| formula | symmetry | theory | V_d |
|---|---|---|---|
| Ba2Ti3S8 | C2/m, #12 | ML-r2SCAN shifted to the HSE06 gap | 5.69 |
| BaHf9Ga2H6O25 | P21, #4 | ML-r2SCAN shifted to the HSE06 gap | 49.5 |
| La4Ti2Al6S2O25 | Pmn21, #31 | ML-r2SCAN shifted to the HSE06 gap | 42.1 |
| InCrGeO5 | P-1, #2 | ML-r2SCAN+U shifted to the HSE06 gap | 34.0 |
| BH6BeCl3P | Pc, #7 | ML-r2SCAN+rVV10 shifted to the HSE06 gap | 50.8 |
| Rb2Sb2MoWO12 | C2/m | ML-r2SCAN shifted to the HSE06 gap | 18.6 |
| Na8Cu5O10 | Cm, #8 | ML-r2SCAN+U shifted to the HSE06 gap | 6.21 |
| LaTbH2Br4 | P-6m2 | ML-r2SCAN+rVV10 shifted to the HSE06 gap | 26.8 |
| YbBrF | P4/nmm, #129 | ML-r2SCAN shifted to the HSE06 gap with spin–orbit coupling | 16.5 |
| TeH21C11Br3N2O5 | P-1 | ML-r2SCAN+rVV10 shifted to the HSE06 gap | 22.1 |
| Ba3Cr4(PO4)6 | P-1, #2 | ML-r2SCAN+U shifted to the HSE06 gap | 52.7 |
| Mg2Ni3O6 | C2 | ML-r2SCAN shifted to the HSE06 gap | 6.4 |
| BaClF | P4/nmm, #129 | ML-r2SCAN shifted to the HSE06 gap | 58.0 |
| NaSr2TcH6 | Fm-3m, #225 | ML-r2SCAN shifted to the HSE06 gap | 13.6 |
| KNaNpCl6 | P-31c, #163 | ML-r2SCAN+rVV10 shifted to the HSE06 gap | 34.5 |
| CsLiThO3 | Cmcm | ML-r2SCAN shifted to the HSE06 gap | 41.3 |
| Cs3Ta4TlH8Cl32 | P-1, #2 | ML-r2SCAN+rVV10 shifted to the HSE06 gap | 18.6 |
| Na2NiW2O8 | P-1, #2 | ML-r2SCAN+U shifted to the HSE06 gap | 27.8 |
| C11H16Hf2O2SiW | P-1, #2 | ML-r2SCAN+rVV10 shifted to the HSE06 gap | 16.1 |
| NaYGaAgO4 | Pmc21, #26 | ML-r2SCAN shifted to the HSE06 gap | 27.1 |
| Ba3HgBr4F4 | P4mm, #99 | ML-r2SCAN shifted to the HSE06 gap with spin–orbit coupling | 24.8 |
| C12H16I4F2O6Ti | P-1, #2 | ML-r2SCAN+rVV10 shifted to the HSE06 gap | 10.1 |
| TlTbCl4 | C2/c, #15 | ML-r2SCAN+rVV10 shifted to the HSE06 gap | 30.2 |
| KTl2F8 | C2/m, #12 | ML-r2SCAN shifted to the HSE06 gap | 16.1 |